Predictions of a model fitted to DFT for real and hypothetical materials (not calculations)

Calculations on Ca2Pd3Cu3 (R3m) with ML-r2SCAN yield a plasma frequency of 4.1 eV. With ML-r²SCAN+rVV10, we obtain for Ag₂Hg₂GeO₅ (I4₁/amd) a plasma frequency of 0.5 eV.